Learned estimates of DFT results for known or invented materials.

[ML-r2SCAN+U] Ba₈Ta₃AsSe₄O₂₄ (P-1, triclinic) (remark: without LO-TO splitting): highest-frequency Γ mode without LO–TO splitting = 883 cm^-1
[ML-r²SCAN] AuSb2O6 (P21/c) (remark: without LO-TO splitting): highest-frequency Γ mode without LO–TO splitting = 733 cm^-1
[ML-r2SCAN+U] Sr₂Ca₄Y₃Fe₃O₁₅ (P-4b2, tetragonal) (remark: without LO-TO splitting): highest-frequency Γ mode without LO–TO splitting = 710 cm^-1
[ML-r²SCAN] In₂Bi (P6₃/mmc, hexagonal) (remark: without LO-TO splitting): highest-frequency Γ mode without LO–TO splitting = 119 cm^-1
[ML-r²SCAN] CeIrH₆ (R-3m, rhombohedral) (remark: without LO-TO splitting): highest-frequency Γ mode without LO–TO splitting = 2044 cm^-1
[ML-r²SCAN] Na4SnSe4 (Pnma) (remark: without LO-TO splitting): highest-frequency Γ mode without LO–TO splitting = 260 cm^-1
[ML-r²SCAN] Cs₅Ca₂Bi₂PO₇ (P-3, trigonal) (remark: without LO-TO splitting): highest-frequency Γ mode without LO–TO splitting = 810 cm^-1
[ML-r2SCAN+rVV10] Si₃Ge₂O₁₀ (Pnc2, orthorhombic) (remark: without LO-TO splitting): highest-frequency Γ mode without LO–TO splitting = 1133 cm^-1
[ML-HSE] Ba₂Ta₂AlGaO₁₀ (P-1, triclinic) (remark: without LO-TO splitting): highest-frequency Γ mode without LO–TO splitting = 911 cm^-1
[ML-r²SCAN] TiNbVO₆ (C2/m, monoclinic) (remark: without LO-TO splitting): highest-frequency Γ mode without LO–TO splitting = 831 cm^-1
[ML-r2SCAN+U] Cr₇MoF₃₂ (P2/m, monoclinic) (remark: without LO-TO splitting): highest-frequency Γ mode without LO–TO splitting = 800 cm^-1
[ML-r²SCAN] NaLa₅S₈ (I-4, tetragonal) (remark: without LO-TO splitting): highest-frequency Γ mode without LO–TO splitting = 279 cm^-1
[ML-r²SCAN] HgNb₂O₆ (Pbcn, orthorhombic) (remark: without LO-TO splitting): highest-frequency Γ mode without LO–TO splitting = 882 cm^-1
[ML-r²SCAN] Pb₁₃C₂ (P-1, triclinic) (remark: without LO-TO splitting): highest-frequency Γ mode without LO–TO splitting = 813 cm^-1
[ML-r2SCAN+rVV10] Mg₅Te₄S (R3m, rhombohedral) (remark: without LO-TO splitting): highest-frequency Γ mode without LO–TO splitting = 347 cm^-1
[ML-r²SCAN] InGa₄SbO₉ (P6₃/mcm, hexagonal) (remark: without LO-TO splitting): highest-frequency Γ mode without LO–TO splitting = 788 cm^-1